Rough figures, taken from calculations and perturbed at random.

Approximate r²SCAN+rVV10 with HSE06 band edges Ev(CdS) - Ev(ScAlN₂) for cubic CdS(110) on orthorhombic ScAlN₂(010) [wurtzite (10-10)]: about -0.4 eV.
Checked the approximate HSE metastable (-/2-) level relative to the valence band maximum for N on O's site next to a vacancy of O in HfSiO4 (I41/amd) and got about 7.05 eV.
The approximate r²SCAN prediction for the partitioning energy (bulk Ge minus bulk Si₀.₂₅Ge₀.₇₅) of S substituting for Ge or Si at the interface of Ge grown on Si₀.₂₅Ge₀.₇₅(001) (1.59×10¹⁴ cm⁻²) (remark: the alloy is an ordered stand-in) is 0.19 eV.
Result for Al on a lattice site next to Al on a lattice site in Ge, approximate HSE level, (-/2-) level relative to the valence band maximum: 0.46 eV.
We report the approximate HSE highest saddle-point energy for solute jumps for migration of the O_{N}–V_{N} pair in zinc-blende BN (q=+2) (remark: The guest and the vacancy have formal charges of one sign, so they may repel, and be kept together only by the definition) as 5.3 eV.
The three-dimensional migration energy for Hᵢ diffusion in bixbyite In₂O₃ (q=+1), according to approximate HSE, is 0.61 eV.
This section concerns Cl replacing Se next to interstitial H in 2H-WSe₂ (P6₃/mmc), whose (0/-) level's depth below the conduction band minimum in approximate HSE is about -0.05 eV.
Within approximate r²SCAN with HSE06 band edges, the EF − Ev at the interface for the MgGa₂–GaN(0001) interface (remark: this method failed its lab check) comes to 2.2 eV.
Estimated Eb (positive if bound) for (Mg_{C}–O_{C})× formed from Mg_{C}× + O_{C}× for Mg on a lattice site next to O on a lattice site in C (Fd3̄m) (approximate r²SCAN): 5.87 eV.
Approximate r²SCAN GB segregation free energy for Zn in Ni at 700 K: about 0.0 eV.
